Surrogate-model predictions

We ran estimated DFT-HSE06 on C on O's site next to W on Hf's site in HfO2 (Pca21) and found that its pair binding energy (isolated defects minus complex) for neutral pair from neutral constituents is 3.14 eV.